Estimates for ideal, clean interfaces

With ML-estimated r²SCAN+rVV10, we obtain for hexagonal Pt₂B (0001) on antifluorite K₂S (111) (remark: this method failed a lab check: work of separation) an interfacial work of separation of 0.52 J/m².
Calculations on Fm-3m LiI(100) on F-43m AlP(110) with ML-estimated r²SCAN+rVV10 yield an interfacial work of separation of 0.37 J/m².
Calculations on fcc Pd (111) on cubic Cs₂SnCl₆ (110) with ML-estimated r²SCAN+rVV10 (remark: this method failed a lab check: work of separation) yield an interfacial work of separation of 0.45 J/m².
Calculations on P-6m2 LiPd(10-10) on P4/mbm YB4(100) with ML-estimated r²SCAN+rVV10 yield an interfacial work of separation of 3.22 J/m².